These calculated values have been blurred a little, so none is exact

We ran approximate HSE06 on Hf substituting for Ge next to a vacancy on the O site in α-quartz GeO2 (P3121) and found that its thermodynamic +2/0 level above the valence band is 3.3 eV.
When aluminum substituting for indium next to tungsten on the indium site in bixbyite In2O3 is calculated with approximate HSE06, the binding energy (positive if they attract) (between neutral defects) is 0.11 eV.
When Ga substituting for Ge next to Ga at a Ge site in diamond-cubic Ge is calculated with approximate HSE06, the energy gain upon Ga_Ge(-1) + Ga_Ge(-1) → Ga_Ge–Ga_Ge(-2) is -0.5 eV.
When substitutional Ca on the Al site adjacent to substitutional Y on the Al site in wurtzite AlN is calculated with approximate HSE06, the binding energy (attraction positive) for Ca_Al(-1) + Y_Al(0) → Ca_Al–Y_Al(-1) is 0.12 eV.
We ran approximate HSE06 on the In_Hf-Ti_Hf complex in baddeleyite-type HfO2 and found that its binding energy (positive if they attract) (between neutral defects) is 0.03 eV.
We ran approximate HSE06 on the Cu_i defect and Hf occupying one Si site on neighbouring sites in α-quartz SiO2 and found that its pair binding energy (Hf_Si(0) + Cu_i(+2) → Hf_Si–Cu_i(+2)) is 0.63 eV.
We ran approximate HSE06 on Si substituting for Hf paired with an O vacancy in hafnon (HfSiO4) and found that its association energy for Si_Hf(0) + v_O(0) → Si_Hf–v_O(0) is 0.6 eV.
We ran approximate HSE06 on a complex of Hf replacing a La atom and a Si atom occupying a La site in A-La2O3 (remark: the host may rearrange around Hf_La–Si_La(+4)) and found that its ε(+4/+2) above the valence band maximum is 0.43 eV.
We ran approximate HSE06 on a nearest-neighbor pair of substitutional Zn on the Ga sublattice and Ga at a Zn site in crystalline InGaZnO4, with Ga and Zn ordered in rows and found that its transition level above valence band (+1/0) is 0.7 eV.
We ran approximate HSE06 on the Si_C-V_C complex in 4H-SiC (remark: Si_C–v_C can rearrange into a lower defect) and found that its complex binding energy for total charge 0 is 1.62 eV.
We ran approximate HSE06 on a single Ga vacancy with substitutional C on the Ga site as its nearest neighbour in wurtzite GaN (P63mc) and found that its energy gain upon C_Ga(+1) + v_Ga(+1) → C_Ga–v_Ga(+2) is 0.66 eV.
When Pt on the Si sublattice and a single Sn atom replacing Si side by side in silicon is calculated with approximate HSE06, the association energy for Pt_Si(-1) + Sn_Si(0) → Pt_Si–Sn_Si(-1) is 0.03 eV.
We ran approximate HSE06 on magnesium on the zirconium site paired with niobium replacing a zirconium atom in baddeleyite (ZrO2) and found that its reaction energy gain for Mg_Zr(-2) + Nb_Zr(-1) → Mg_Zr–Nb_Zr(-3) is -0.39 eV.
We ran approximate HSE06 on gallium substituting for magnesium next to titanium in place of one magnesium atom in periclase (MgO) and found that its neutral binding energy is 0.49 eV.
We ran approximate HSE06 on C substituting for N adjacent to Al occupying one Si site in beta-Si3N4 and found that its binding energy, neutral complex from neutral partners is 1.24 eV.
We ran approximate HSE06 on the Ti_Al-Zr_Al pair in alpha-Al2O3 and found that its neutral complex dissociation energy is 1.39 eV.
When the Zr_Ga-V_Ga pair in β-Ga2O3 is calculated with approximate HSE06 (remark: Zr_Ga–v_Ga(+2) can rearrange into a lower defect; the host may rearrange around Zr_Ga–v_Ga(+2); the host may rearrange around Zr_Ga–v_Ga(+1); Zr_Ga–v_Ga can rearrange into a lower defect), the energy of the +2/+1 transition above the valence band top is 0.51 eV.
We ran approximate HSE06 on Ga on Hf's site next to Mg on Hf's site in HfZrO4 (Pc) (an ordered alloy) (remark: the host may rearrange around Ga_Hf–Mg_Hf(+2); the host may rearrange around Ga_Hf–Mg_Hf(+1)) and found that its +2/+1 ionization level above the VBM is 0.06 eV.
We ran approximate HSE06 on the 1NN complex of S occupying one C site with the O_C substitutional defect in C (Fd-3m) (remark: O_C–S_C(0) has rearranged away from the named sites) and found that its binding energy of the pair in charge state 0 is 6.16 eV.
When N on As's site next to interstitial H in zinc-blende GaAs is calculated with approximate HSE06, the association energy for N_As(0) + H_i(+1) → N_As–H_i(+1) is 1.15 eV.
When substitutional Te on the As site adjacent to Si occupying one Al site in zinc-blende AlAs is calculated with approximate HSE06, the binding energy (positive if they attract) (Si_Al(+1) + Te_As(+1) → Si_Al–Te_As(+2)) is -0.48 eV.
When vacancy-mediated Au_Rh (V_Rh partner) in fcc Rh is calculated with approximate r2SCAN, the migration enthalpy (in all three dimensions) is 1.8 eV.
We ran approximate HSE06 on a nearest-neighbor pair of an extra, interstitial H atom and substitutional Na on the Cu sublattice in cuprite (Cu2O) and found that its pair binding energy at total charge +1 is 0.74 eV.
We ran approximate HSE06 on Ga on Sn's site next to Zn on Sn's site in tetragonal rutile SnO2 (remark: the host may rearrange around Ga_Sn–Zn_Sn(0)) and found that its binding energy, neutral complex from neutral partners is 1.74 eV.